compound & symmetry & theory & bulk modulus (K) [GPa] \\
\hline
PtNi7 & P6_3mc, hexagonal & ML-DFT-r2SCAN & 218 \\
SrScPd2Zn2 & I4/mmm, tetragonal & ML-DFT-r2SCAN & 67 \\
KTi4O6 & P2_1/m, monoclinic & ML-DFT-r2SCAN & 153 \\
BaOsO2 & Cmcm, orthorhombic & ML-DFT-r2SCAN & 107 \\
LaNbN4 & P2_1/m, monoclinic & ML-DFT-r2SCAN & 135 \\
Y2Rh4GeAs3 & P-4m2, tetragonal & ML-DFT-r2SCAN & 154 \\
SrLaZn2Ga2 & P-3m1, trigonal & ML-DFT-r2SCAN & 49 \\
Li(NH3)Br & P21 & ML-r2SCAN+rVV10 & 12 \\
La3GaI3 & Pm-3m, cubic & ML-r2SCAN+rVV10 & 42 \\
YSn5 & P6/mmm, hexagonal & ML-DFT-r2SCAN & 56 \\
InRhPaO6 & P4_2nm, tetragonal & ML-r2SCAN+U & 196 \\
Zr3Pd7Si4 & C2/m & ML-DFT-r2SCAN & 178 \\
Ca2Pd5Sn2 & P4/mmm, tetragonal & ML-DFT-r2SCAN & 87 \\
Mg2ZnC9N3 & Pmc21 & ML-DFT-r2SCAN & 90 \\
YAuZn4 & P-6m2, hexagonal & ML-DFT-r2SCAN & 101 \\
KHSO4 & P2_1/m, monoclinic & ML-DFT-r2SCAN & 20 \\